A fitted model's guesses for real and hypothetical materials (not simulated directly):

SrLa3Al15Pd2Au6 (I4/mmm) by ML-DFT (r2SCAN) => estimated bandgap 0.0 eV